Learned estimates of DFT results for possibly hypothetical materials (not calculations):

When amorphous Si0.78Zr0.22O0.478N1.015 is calculated with ML-r²SCAN+rVV10 (remark: a learned potential made the glass), the density ρ is 3.53 g/cm³.
When Ni2Mg5Si12 in Cmmm is calculated with ML-r2SCAN, the plasma frequency is 4.06 eV.
We ran ML-r2SCAN on Al4LiCsSb2Te4 in R-3 and found that its isotopically pure average lattice thermal conductivity at 300 K (r2SCAN, BTE) is 1.54 W m⁻¹ K⁻¹.
We ran ML-r2SCAN on amorphous SiO2/HfO2 with an oxide layer of 50% Mo and 50% V (remark: a learned potential made the glass; this method failed a lab check; the HfO2 is largely crystalline) and found that its ΔVth is -0.246 V.